Estimated by a model fitted to DFT

Formula, Functional, Work of separation W_sep [J/m2]
R-3m RbLaSe2(0001) on Pnma SrCaGe(100), surrogate r²SCAN+rVV10, 0.53